formula & space group & system & functional & remark & result \\
\hline
Ga0.375In0.625P–AlP0.3125As0.6875 heterointerface on AlAs(001) & - & - & ML-HSE06 + SOC & this method failed a lab check & valence band step from the second layer to the first layer 0.2 eV \\
PtTe/1L α-In2Se3 (tetrahedral In down) contact & - & - & ML-r²SCAN+rVV10 with HSE06 band edges & this method failed a lab check & electron barrier height 0.8 eV \\
Ta14Pt9Se43 & R-3m & - & ML-r²SCAN+rVV10 & - & incompressibility 40 GPa \\
RuW in contact with a-ZrO2 & - & - & ML-DFT-r2SCAN & a learned potential made the glass & ideal work of separation with unrelaxed surfaces 2.6 J/m2 \\
AsSbTeS glass (atomic ratio As:Sb:Te:S = 17:5:12:66) & - & - & ML-r²SCAN+D3 & a learned potential made the glass & formation energy per atom (ΔE_f) 0.0 eV atom⁻¹ \\
Zr16.2Hf13.6La7.9O43.6N18.7 glass & - & - & ML-DFT-r2SCAN & a learned potential made the glass & static dielectric constant ε_0 25 \\
Ca15.5Al14.3Si11O59.1 glass & - & - & ML-r²SCAN+rVV10 & a learned potential made the glass & formation energy per atom (E_form) -3.2 eV atom⁻¹ \\
LiAsF6 & R-3 & at 300 K & ML-DFT-r2SCAN & - & isotopically pure lattice thermal conductivity 2.2 W/(m K) \\